At the ML-r²SCAN+U level, Ba2Pu2MoIrO6 (P-3m1) (remark: without LO-TO splitting) shows an ω_max(Γ) of 615 cm-1.
At the ML-r2SCAN level, In2IrCa (Cmcm, orthorhombic) shows a Drude plasma energy ħΩ_p of 4.45 eV.
At the ML-r²SCAN+rVV10 with HSE06 band edges level, the Ba2PCl(10-14) [R-3m]/AlAs(110) [F-43m] interface shows a hole barrier from Ba2PCl into AlAs of 0.16 eV.
According to ML-PBEsol, the Y2Ge2N4S (001) surface (P2_1, monoclinic) has a surface energy per unit area of 1.17 J/m^2.
According to ML-r²SCAN+rVV10, amorphous In28Te30Se42 (remark: a learned potential made the glass) has a density of 5.54 g/cm^3.
At the ML-r2SCAN level, the neutral vanadium vacancy in VTi5N4 (P6_3/mmc, hexagonal) (vanadium chemical potential at its upper limit) shows a formation energy of 1.72 eV.
At the ML-HSE06 + SOC level, the junction between Al0.375Ga0.625As0.4375P0.5625 and Al0.8125Ga0.1875As0.125P0.875 (substrate: GaAs(001)) (remark: this method failed a lab check) shows a hole barrier from Al0.375Ga0.625As0.4375P0.5625 into Al0.8125Ga0.1875As0.125P0.875 of 0.36 eV.
At the ML-PBEsol+U level, CoIn2O5 (Pna2_1, orthorhombic) (remark: without LO-TO splitting) shows an ω_max(Γ) of 693 cm-1.
According to ML-r²SCAN+rVV10, Bi2CoY6 (P-62m, hexagonal) has a Drude plasma energy ħΩ_p of 1.79 eV.
At the ML model of a dielectric-dependent hybrid + SOC level, the junction between AgNbO3 and CaHfxSn1−xO3 (x = 0.25) (substrate: GdScO3(001)) (remark: this method failed a lab check) shows a hole barrier from AgNbO3 into CaHf0.25Sn0.75O3 of 1.48 eV.
At the ML model of a dielectric-dependent hybrid + SOC level, the junction between NaSbO3 and LaAlxLu1−xO3 (x = 0.5) (substrate: LaInO3(001)) (remark: this method failed a lab check) shows an electron barrier from NaSbO3 into LaAl0.5Lu0.5O3 of 3.95 eV.
At the ML-r2SCAN level, AlZr2Sc (P4/mmm, tetragonal) shows a resistivity ρ at 300 K of 52 micro-ohm cm.
According to ML-r2SCAN, Rb4NaHf2Ag3Te8 (P-1) has a low-frequency dielectric constant of 9.8.
At the ML-r²SCAN+rVV10 level, the TlNbK6As4 (001) surface (Pnma, orthorhombic) shows a surface energy per unit area of 0.35 J/m^2.
According to ML-r²SCAN+D3, amorphous Ge28Si11Sb35S26 (remark: a learned potential made the glass) has a formation energy E_f of -0.09 eV atom⁻¹.
At the ML-r²SCAN+rVV10 with HSE06 band edges level, Fm-3m Al(111) on Pnma Cd2GeAs4(001) (remark: this method failed a lab check) shows an n-SBH of 0.62 eV.
According to ML-HSE06 + SOC, the junction between Si1−xGex (x = 0.375) and InAs1−xPx (x = 0.8125) (substrate: GaAs(001)) (remark: this method failed a lab check) has a hole barrier from Si0.625Ge0.375 into InAs0.1875P0.8125 of 0.24 eV.
At the ML-r²SCAN+rVV10 level, Bi4La2O8Te (P4/mmm, tetragonal) shows an incompressibility of 63 GPa.
According to ML-HSE06, Al on Ti's site in TiO2 (Pbcn) (remark: further charges may be stable) has a trap level Et − Ev (+/0) of 0.56 eV.
At the ML-r2SCAN level, a-SiO2/a-HfO2 (oxide layer: 75% Ti + 25% Sm) (remark: a learned potential made the glass; this method failed a lab check; the HfO2 is largely crystalline) shows a Vth change of -0.159 V.
At the ML-r²SCAN+rVV10 with HSE06 band edges level, monolayer SnSe contacted by CoSi2(111) (remark: this method failed a lab check) shows an n-SBH of 1.02 eV.
According to ML-r2SCAN, ZnEu2As (Cmcm, orthorhombic) has a shear modulus G of 24.5 GPa.
According to ML-r2SCAN, amorphous 34.3SrO·29.8TiO2·25.4SiO2·10.5Sc2O3 (remark: a learned potential made the glass) has a formation energy E_f of -3.27 eV atom⁻¹.
According to ML-r²SCAN+rVV10 with HSE06 band edges, Sn substituting for In in Ga2InAs3 (Cc, monoclinic) (defect formation energy minimized over growth conditions) (remark: further charges may be stable) has a formation energy (EF = Eg/2) of -0.01 eV.